Q: What does ML-r2SCAN+rVV10 shifted to the HSE06 gap give for SrLaAuTe3 (Cmcm, #63)?
A: The Δn(λ → ∞) is 0.065.

Q: What does ML-r2SCAN+rVV10 shifted to the HSE06 gap give for Rb2Ti(CO3)2 (P1, #1)?
A: The Δn(λ → ∞) is 0.171.

Q: What does ML-r2SCAN shifted to the HSE06 gap give for MgAl2Se2S2 (C2)?
A: The Δn(λ → ∞) is 0.0151.

Task: estimate the ML-r2SCAN+rVV10 shifted to the HSE06 gap result for PbLu2Se2S2 (Cccm, #66).
Answer: Δn(λ → ∞) 0.067

Task: estimate the ML-r2SCAN shifted to the HSE06 gap result for Ca3P6Pd3WO27 (P-1, #2).
Answer: Δn(λ → ∞) 0.140

Task: estimate the ML-r2SCAN+U+rVV10 shifted to the HSE06 gap result for Mn6Ge2PbCl18 (P21/m).
Answer: Δn(λ → ∞) 0.037

Task: estimate the ML-r2SCAN+rVV10 shifted to the HSE06 gap result for Rb2PdCl3F (Amm2, #38).
Answer: Δn(λ → ∞) 0.200

Task: estimate the ML-r2SCAN shifted to the HSE06 gap result for Cd2SbBr (I-42d, #122).
Answer: Δn(λ → ∞) 0.087

Q: What does ML-r2SCAN shifted to the HSE06 gap give for Cs3UO4 (Cmmm, #65)?
A: The Δn(λ → ∞) is 0.099.

Q: What does ML-r2SCAN+rVV10 shifted to the HSE06 gap give for BiIn2AlS6 (C2/c, #15)?
A: The Δn(λ → ∞) is 0.141.

Task: estimate the ML-r2SCAN+rVV10 shifted to the HSE06 gap result for FeSc2Se4 (I-42m, #121).
Answer: Δn(λ → ∞) 0.065

Task: estimate the ML-r2SCAN shifted to the HSE06 gap result for C8H6ClNO2 (P2_12_12_1, #19).
Answer: Δn(λ → ∞) 0.248

Q: What does ML-r2SCAN+rVV10 shifted to the HSE06 gap give for NaSmS2 (R-3m, #166)?
A: The Δn(λ → ∞) is 0.125.

Task: estimate the ML-r2SCAN+U+rVV10 shifted to the HSE06 gap result for Sn8H16MgO12 (P-1, #2).
Answer: Δn(λ → ∞) 0.080

Q: What does ML-r2SCAN+rVV10 shifted to the HSE06 gap give for C2H9BN2O2 (P2_1/c, #14)?
A: The Δn(λ → ∞) is 0.078.

Task: estimate the ML-r2SCAN+U shifted to the HSE06 gap result for Y2NiMnO6 (C2/m).
Answer: Δn(λ → ∞) 0.062